Machine-learning estimates, not calculations

| compound | method | remark | work of separation [J/m²] |
|---|---|---|---|
| Ti₂AlN(0001) (P6₃/mmc)/HgPo(110) (Fm-3m) stack | surrogate r2SCAN+rVV10 | - | 3.1 |
| Co(10-10) (P6₃/mmc)/AlN(10-10) (P6₃mc) stack | surrogate r2SCAN+rVV10 | this method failed a lab check: work of separation | 2.3 |
| WP₂(010) (Cmc2₁)/SiTe₂(0001) (P-3m1) stack | surrogate r2SCAN+rVV10 | - | 0.3 |
| Nb₆C₅(11-1) (C2/m)/NiSb(10-10) (P6₃/mmc) stack | surrogate r2SCAN+rVV10 | - | 2.2 |
| YPt₂(111) (Fd-3m)/B₆O(0001) (R-3m) stack | surrogate r2SCAN+rVV10 | this method failed a lab check: work of separation | 4.6 |
| Au(110) (Fm-3m)/TaO₂(100) (P4₂/mnm) stack | surrogate r2SCAN+rVV10 | - | 0.9 |
| Pa(101) (I4/mmm)/RbDyS₂(0001) (R-3m) stack | surrogate r2SCAN+rVV10 | this method failed a lab check: work of separation | 0.5 |
| Ti(0001)/4H-type SiC(10−10) | surrogate r2SCAN+rVV10 | this method failed its lab check | 4.3 |